Surrogate-model predictions for possibly hypothetical materials (not first-principles results)

Within ML-r2SCAN, Yb9Co4Ge39Pd8 (R3m) is found to have a plasma frequency of 1.9 eV.

Mg2La on 4H-SiC(000-1) was studied in ML-r2SCAN, where its interface energy equals 1.1 J/m².

V on La's site in LaV2O6(PO3) (Pbcm) was studied in ML-HSE06 (remark: further charges may be stable), where its transition level above valence band (+1/0) equals 1.9 eV.

Within ML-r2SCAN with HSE06's shift, amorphous Zr50La46Y4 oxide (remark: a learned potential made the glass; this method failed a lab check) is found to have a predicted Tauc gap of 5.2 eV.

Y2AuSn (Amm2) was studied in ML-r2SCAN (remark: without LO-TO splitting), where its highest zone-center phonon equals 170 cm⁻¹.

Hf on Y's site in YSc3O6 (Ia-3) was studied in ML-HSE06 (remark: further charges may be stable), where its transition level above valence band (+1/0) equals 5.0 eV.

ScZr₂SnN₂ (P6₃/mmc) was studied in ML-r2SCAN, where its shear modulus equals 102 GPa.

Within ML-r2SCAN, La₃RhPd₂ (Cmmm) is found to have a plasma frequency of 4.5 eV.

V_Al× in HfAl₄ (P4/mbm) (Al-rich limit) was studied in ML-r2SCAN, where its formation energy equals 1.0 eV.

Mg₈Pt₂Ge (Pmm2) was studied in ML-r2SCAN, where its shear modulus equals 29 GPa.

V_Cs in CsAcTe₂ (R-3m) (at the chemical potential limit most favorable to the defect) was studied in ML-r2SCAN with HSE06 band edges (remark: further charges may be stable), where its formation energy with Fermi level in mid gap equals 0.3 eV.

Ba₅La₅Ti₄Al₆ (Pmn2₁) was studied in ML-r2SCAN, where its bulk modulus equals 32 GPa.

Ti₂Zr₃Ga(10-12) (P6₃/mmc) was studied in ML-r2SCAN, where its surface energy equals 1.8 J/m².

MgAg2F8 (P4/m) was studied in ML-r2SCAN, where its static dielectric constant equals 5.3.

LaHf₈Si₄Ni₃ (Cmcm) was studied in ML-r2SCAN (remark: without LO-TO splitting), where its highest zone-center phonon equals 342 cm⁻¹.

the Hf₃Rh₅/BeTe (001) interface was studied in ML-r2SCAN, where its interface energy equals 1.0 J/m².